Approximate values: calculated results with some random noise added.

The segregation energy (from the interior of Si) for substitutional N on Ge or Si sites at the Ge/Si(111) interface (incorporated dose: 1.95x10^14 at/cm2) (remark: another sort of site lies lower), according to approximate r2SCAN, is -0.07 eV.
This section concerns Bi in place of Ge or Si at the interface of Si0.5Ge0.5 on Si(111) (1.95×10¹⁴ per cm²) (remark: the alloy is an ordered stand-in), whose segregation energy (from the interior of Si) in approximate r2SCAN is about 0.10 eV.
For substitutional S on Ge or Si sites at the Si$_{0.5}$Ge$_{0.5}$/Ge(001) interface (incorporated dose: 0.78x10^14 at/cm2) (remark: the alloy is an ordered stand-in), the approximate r2SCAN segregation energy (from the interior of Ge) is about -0.1 eV.
Our approximate r2SCAN estimate of the segregation energy (from the interior of Si) for C in place of Ge or Si at the interface of Ge on Si(111) (0.65×10¹⁴ per cm²) is -0.08 eV.
Modelling a substitutional Cd impurity (Al or Ga site) at the Al$_{0.5}$Ga$_{0.5}$As/GaAs(001) interface (incorporated dose: 1.56x10^14 at/cm2) with approximate r2SCAN, one finds that the segregation energy (from the interior of Al0.5Ga0.5As) is -0.09 eV.
For reference, the approximate r2SCAN segregation energy (from the interior of InP) for a substitutional O impurity (As or P site) at the In$_{0.5}$Ga$_{0.5}$As/InP(001) interface (incorporated dose: 0.72x10^14 at/cm2) is -0.07 eV.
Based on approximate r2SCAN, the segregation energy (from the interior of Ge) for Pb in place of Ge or Si at the interface of Ge on Si0.25Ge0.75(001) (0.79×10¹⁴ per cm²) (remark: the alloy is an ordered stand-in) is estimated at -0.04 eV.
Next is the Si$_{0.5}$Ge$_{0.5}$/Si(001) heterostructure with an interfacial Ge or Si atom replaced by Sn (incorporated dose: 1.69x10^14 at/cm2) (remark: the alloy is an ordered stand-in), where approximate HSE06 puts the segregation energy (from the interior of Si) at 0.04 eV.
The segregation energy (from the interior of InP) for a substitutional Sc impurity (Al or In site) at the In$_{0.5}$Al$_{0.5}$As/InP(001) interface (incorporated dose: 1.43x10^14 at/cm2), according to approximate HSE06, is 0.06 eV.
Within approximate HSE06, the segregation energy (from the interior of Al0.25Ga0.75N) for O in place of N at the interface of Al0.25Ga0.75N on GaN(0001) (2.85×10¹⁴ per cm²) comes to 0.10 eV.
Note on a substitutional O impurity (As or P site) at the In$_{0.5}$Ga$_{0.5}$As/InP(001) interface (incorporated dose: 0.72x10^14 at/cm2): segregation energy (from the interior of In0.5Ga0.5As) with approximate r2SCAN is -0.29 eV.
According to approximate r2SCAN, the segregation energy (from the interior of Si0.25Ge0.75) for Se in place of Ge or Si at the interface of Ge on Si0.25Ge0.75(001) (0.79×10¹⁴ per cm²) (remark: the alloy is an ordered stand-in) equals 0.1 eV.
Next is the Si$_{0.5}$Ge$_{0.5}$/Si(001) heterojunction with Na incorporated interstitially at the interface (incorporated dose: 0.84x10^14 at/cm2) (remark: the alloy is an ordered stand-in), where approximate r2SCAN puts the segregation energy (from the interior of Si0.5Ge0.5) at 0.03 eV.
The approximate HSE06 functional places the segregation energy (from the interior of Si0.5Ge0.5) for the Si$_{0.5}$Ge$_{0.5}$/Si(110) heterostructure with an interfacial Ge or Si atom replaced by Be (incorporated dose: 1.19x10^14 at/cm2) (remark: the alloy is an ordered stand-in) at about 0.03 eV.
